Neural-network predictions for materials that may not exist (not simulated directly):

With ML-r2SCAN+rVV10 with HSE06 band edges, we obtain for the WO3(−101) (monoclinic tungsten trioxide type)–Ir(001) interface an electron barrier of 0.07 eV.
With ML-r2SCAN+rVV10 with HSE06 band edges, we obtain for the YVO4(100) (zircon type)–CuZn(110) interface an electron barrier of 0.36 eV.
Calculations on the BaO(110) (rock salt type)–Ag(111) interface with ML-r2SCAN+rVV10 with HSE06 band edges yield an electron barrier of 1.29 eV.
Calculations on the Si2N2O(110) (sinoite type)–Na(110) interface with ML-r2SCAN+rVV10 with HSE06 band edges yield an electron barrier of 3.15 eV.
Calculations on the ZnGa2O4(001) (spinel type)–Re(0001) interface with ML-r2SCAN+rVV10 with HSE06 band edges yield an electron barrier of 0.96 eV.
With ML-r2SCAN+rVV10 with HSE06 band edges, we obtain for RuAl(110) on CaMoO4(112) (scheelite structure) an electron barrier of 0.71 eV.
Calculations on the Ta2O5(110) (B-type pentoxide type)–Rh(001) interface with ML-r2SCAN+rVV10 with HSE06 band edges yield an electron barrier of 2.04 eV.
With ML-r2SCAN+rVV10 with HSE06 band edges, we obtain for the LaScO3(001) (orthorhombic perovskite type)–Os(0001) interface an electron barrier of 2.51 eV.
With ML-r2SCAN+rVV10 with HSE06 band edges, we obtain for the CaWO4(001) (scheelite type)–Mo(110) interface an electron barrier of 1.26 eV.
Calculations on the Li3PO4(110) (lithiophosphate type)–Sb(0001) interface with ML-r2SCAN+rVV10 with HSE06 band edges yield an electron barrier of 5.33 eV.
Calculations on the SnO2(101) (rutile type)–La(111) interface with ML-r2SCAN+rVV10 with HSE06 band edges yield an electron barrier of -0.43 eV.
Calculations on the SrHfO3(001) (orthorhombic perovskite type)–Fe(110) interface with ML-r2SCAN+rVV10 with HSE06 band edges yield an electron barrier of 1.64 eV.
With ML-r2SCAN+rVV10 with HSE06 band edges, we obtain for the ZrO2(101) (tetragonal zirconia structure)–Al(001) interface an electron barrier of 1.22 eV.
Calculations on Au(001) on BaF2(111) (fluorite structure) with ML-r2SCAN+rVV10 with HSE06 band edges yield an electron barrier of 4.36 eV.
Calculations on the AlPO4(10−12) (berlinite type)–Pt(001) interface with ML-r2SCAN+rVV10 with HSE06 band edges yield an electron barrier of 3.66 eV.
Calculations on the SnO(001) (litharge type)–Co(0001) interface with ML-r2SCAN+rVV10 with HSE06 band edges yield an electron barrier of -0.29 eV.
Calculations on NiAl(110) on SnO2(110) (rutile structure) with ML-r2SCAN+rVV10 with HSE06 band edges yield an electron barrier of -0.32 eV.
Calculations on Bi(0001) on ZrO2(001) (tetragonal zirconia structure) with ML-r2SCAN+rVV10 with HSE06 band edges yield an electron barrier of 1.27 eV.
With ML-r2SCAN+rVV10 with HSE06 band edges, we obtain for the TiO2(101) (anatase structure)–Pd(111) interface an electron barrier of 0.46 eV.
With ML-r2SCAN+rVV10 with HSE06 band edges, we obtain for Na(110) on MgF2(101) (rutile structure) an electron barrier of 1.58 eV.
Calculations on Ni(001) on LaGaO3(100) (orthorhombic perovskite structure) with ML-r2SCAN+rVV10 with HSE06 band edges yield an electron barrier of 2.03 eV.
Calculations on the CaMoO4(112) (scheelite type)–Ni(111) interface with ML-r2SCAN+rVV10 with HSE06 band edges yield an electron barrier of 0.77 eV.
Calculations on the Ca-terminated CaSnO3(010) (orthorhombic perovskite type)–Na(110) interface with ML-r2SCAN+rVV10 with HSE06 band edges yield an electron barrier of 0.20 eV.
With ML-r2SCAN+rVV10 with HSE06 band edges, we obtain for Tl(0001) on Nb2O5(100) (B-type pentoxide structure) an electron barrier of 0.30 eV.